# ML estimates (not simulated directly)

ML-r²SCAN+rVV10 with HSE06 band edges run on cubic CaO(100)/trigonal Sm₂O₂Se(011̄1) heterojunction (remark: 4f levels left out) finished: valence-band offset (film minus the substrate) = -1.30 eV
ML-DFT (r2SCAN) run on Sr₂Si₃ (Cmcm) finished: predicted band gap = 0.00 eV
ML-r²SCAN+rVV10 run on Ru(0001)/BaWO₄(101) (remark: this method failed a lab check) finished: work of separation = 0.64 J/m2
ML-r²SCAN+U run on CuV₂(NH₃)₂O₆ (Pnma) finished: predicted band gap = 2.02 eV
ML-HSE06 with spin–orbit coupling run on junction between CdTe₀.₈₇₅Se₀.₁₂₅ and Hg₀.₃₇₅Cd₀.₆₂₅S₀.₂₅Te₀.₇₅, (001) orientation, at the in-plane lattice constant of CdTe (remark: this method failed a lab check) finished: conduction-band offset (second layer minus the first layer) = -0.54 eV
ML-r²SCAN+rVV10 run on monoclinic PrNbO₄(110)/hexagonal Si₃N₄(112̄0) junction (remark: this method failed a lab check) finished: work of separation = 2.41 J/m2
ML-r²SCAN+rVV10 run on ordered Mg₀.₅Zn₀.₅Te (P3m1) (remark: without LO-TO splitting) finished: highest phonon wavenumber at q = 0 (without LO–TO splitting) = 267 1/cm
ML-r²SCAN+rVV10 run on K₃PbPu₃S₈ (R3̄m) finished: predicted band gap = 0.03 eV